Neural-network predictions for known or invented materials (not first-principles results)

At the ML-PBEsol level, PrRu2In (P4_1) (remark: 4f levels left out) shows an estimated band gap of 0.00 eV. According to ML-r2SCAN, Y2Co2In3 (C2/m) has an estimated band gap of 0.00 eV. At the ML-r2SCAN+U level, K3Cu2MnCl9 (P-3m1) shows an estimated band gap of 0.00 eV. At the ML-r2SCAN level, Y2Hf3O9 (Cm) shows an estimated band gap of 4.30 eV. At the ML-r2SCAN level, TcFe3Cu8 (P4/mmm) shows an estimated band gap of 0.00 eV. At the ML-r2SCAN level, Ti4Mn5V14Cr5 (Amm2) shows an estimated band gap of 0.00 eV. According to ML-r2SCAN+rVV10, As2SeS2 (Pnma) has an estimated band gap of 0.69 eV. According to ML-rev-vdW-DF2, Ca2(GeN2)F2 (P-3m1) has an estimated band gap of 2.11 eV.